Values estimated by a neural network.

Formula; Space group; Case; Functional; Ionisation energy [eV]
Ba2ZnO3; P-3m1; (0001) surface, from the bulk band edges; ML-HSE06 hybrid DFT; 4.17
NbFeF6 (01-1); P-1; from the bulk band edges; ML-r2SCAN+U; 5.27
Ti4La2O11 (100); C2/c; from the bulk band edges; ML-r2SCAN meta-GGA; 6.65
YbSr2SbO6 (010); P21/c; from the bulk band edges; ML-r2SCAN meta-GGA; 5.98
TiCs2H4 (110); P42/mnm; from the bulk band edges; ML-r2SCAN meta-GGA; 2.30
ScPdO3Cl (110); Pnma; from the bulk band edges; ML-r2SCAN meta-GGA; 7.65
WCuBa2O6 (130); Cmc21; from the bulk band edges; ML-HSE06 hybrid DFT; 5.86
Sc2Br3 (100); C2/m; from the bulk band edges; ML-HSE06 hybrid DFT; 4.58